Learned estimates of DFT results for known or invented materials (not first-principles results):

According to ML-r2SCAN+rVV10 shifted to the HSE06 gap, monoclinic CsNa$_{2}$ScCl$_{6}$ [C2] has a threshold energy for direct absorption of 1 per micrometer of 5.84 eV. According to ML-r2SCAN shifted to the HSE06 gap, monoclinic Ag$_{2}$TiAs$_{2}$O$_{6}$ [C2/m] has a threshold energy for direct absorption of 1 per micrometer of 3.14 eV. At the ML-r2SCAN+rVV10 shifted to the HSE06 gap level, H14C3Se4N3Cl4 [Ama2] shows a threshold energy for direct absorption of 1 per micrometer of 2.07 eV. According to ML-r2SCAN+U shifted to the HSE06 gap, monoclinic Ca$_{2}$TlAsO$_{6}$ [P2$_{1}$/m] has a threshold energy for direct absorption of 1 per micrometer of 2.77 eV. At the ML-r2SCAN shifted to the HSE06 gap level, orthorhombic NaSr$_{2}$TcN$_{4}$ [Pmn2$_{1}$] shows a threshold energy for direct absorption of 1 per micrometer of 3.13 eV. At the ML-r2SCAN shifted to the HSE06 gap level, monoclinic Li$_{2}$ZrCu$_{2}$Se$_{2}$S$_{2}$ [C2/m] shows a threshold energy for direct absorption of 1 per micrometer of 1.13 eV. According to ML-r2SCAN shifted to the HSE06 gap, monoclinic SrYb(CN$_{2}$)Cl$_{2}$ [Cm] has a threshold energy for direct absorption of 1 per micrometer of 3.15 eV. At the ML-r2SCAN+rVV10 shifted to the HSE06 gap level, triclinic Cs$_{4}$LiCaBiC$_{6}$ [P-1] shows a threshold energy for direct absorption of 1 per micrometer of 2.10 eV. According to ML-r2SCAN+rVV10 shifted to the HSE06 gap, monoclinic Li$_{2}$Ca$_{3}$ZnHgP$_{4}$ [P2$_{1}$] has a threshold energy for direct absorption of 1 per micrometer of 1.87 eV. At the ML-r2SCAN shifted to the HSE06 gap level, Na2OsCdH6 [P-3m1] shows a threshold energy for direct absorption of 1 per micrometer of 3.74 eV. According to ML-r2SCAN+rVV10 shifted to the HSE06 gap, monoclinic SiSeTe [C2/m] has a threshold energy for direct absorption of 1 per micrometer of 2.28 eV. At the ML-r2SCAN shifted to the HSE06 gap level, rhombohedral Be$_{2}$(BO$_{3}$)Cl [R-3c] shows a threshold energy for direct absorption of 1 per micrometer of 7.68 eV. At the ML-r2SCAN shifted to the HSE06 gap level, Na6HI5 [C2/m] shows a threshold energy for direct absorption of 1 per micrometer of 4.93 eV. According to ML-r2SCAN+U shifted to the HSE06 gap, tetragonal ScNbMnO$_{6}$ [P4$_{2}$nm] has a threshold energy for direct absorption of 1 per micrometer of 3.19 eV. At the ML-r2SCAN+U shifted to the HSE06 gap level, orthorhombic Cs$_{2}$VF$_{6}$ [Cmcm] shows a threshold energy for direct absorption of 1 per micrometer of 5.66 eV. At the ML-r2SCAN+rVV10 shifted to the HSE06 gap level, SbS2 [P-1] shows a threshold energy for direct absorption of 1 per micrometer of 1.99 eV. According to ML-r2SCAN+rVV10 shifted to the HSE06 gap, monoclinic Li$_{3}$La$_{2}$CeS$_{6}$ [C2/m] has a threshold energy for direct absorption of 1 per micrometer of 2.95 eV. At the ML-r2SCAN+U shifted to the HSE06 gap level, Sr3BiAcO6 [P21/c] shows a threshold energy for direct absorption of 1 per micrometer of 3.70 eV. At the ML-r2SCAN+rVV10 shifted to the HSE06 gap level, CsLiPu2Pb2Br12 [P21] shows a threshold energy for direct absorption of 1 per micrometer of 3.90 eV. At the ML-r2SCAN shifted to the HSE06 gap level, K4PoO4 [Cmcm] shows a threshold energy for direct absorption of 1 per micrometer of 3.40 eV. At the ML-r2SCAN+rVV10 shifted to the HSE06 gap level, SbZnAsSe [Pmna] shows a threshold energy for direct absorption of 1 per micrometer of 1.52 eV. At the ML-r2SCAN+rVV10 shifted to the HSE06 gap level, monoclinic KCu$_{3}$Se$_{2}$ [C2/m] shows a threshold energy for direct absorption of 1 per micrometer of 1.29 eV. According to ML-r2SCAN+rVV10 shifted to the HSE06 gap, Rb2BaSrCl6 [P21] has a threshold energy for direct absorption of 1 per micrometer of 6.74 eV. According to ML-r2SCAN shifted to the HSE06 gap, monoclinic RbHS$_{2}$O$_{7}$ [P2$_{1}$/c] has a threshold energy for direct absorption of 1 per micrometer of 8.69 eV.